# Neural-network predictions for materials that may not exist (not calculations)

When N_B in Ca₃BN₃ (P4/mmm, no. 123) is calculated with ML-DFT-HSE06 (remark: further charges may be stable), the (0/-) acceptor level above the valence band is 1.12 eV.

When a bilayer of Zr₂PS₂ is calculated with ML-r²SCAN+rVV10 (remark: this method failed a lab check), the work of adhesion is 0.327 J/m2.

When Li₂BeGeS₄ (Pc, no. 7) is calculated with ML-r²SCANh, the electronic dielectric constant is 4.43.

We ran ML-DFT-r2SCAN on C₁₁H₁₀ClN₃O (P1̄, no. 2) and found that its estimated bandgap is 3.00 eV.

We ran ML-r²SCAN, quasi-harmonic to first order on Au₃InO₆ (C2/m, no. 12) and found that its r²SCAN orientation-averaged coefficient of linear thermal expansion at 300 K is 7.5 10⁻⁶/K.

We ran ML-DFT-r2SCAN on the (011) BaPt₂In₂ surface (P2₁/c, no. 14) and found that its surface energy γ is 0.80 J/m2.

When amorphous SiO₂/HfO₂ with a mixed-oxide dipole layer (75% Yb, 25% B) is calculated with ML-DFT-r2SCAN (remark: a learned potential made the glass; this method failed a lab check; the HfO2 is largely crystalline), the V_t shift is -0.228 V.

We ran ML-DFT-r2SCAN on RbEu(SO₄)₂ (P1̄, no. 2) and found that its m_e* is 21.7 m_e.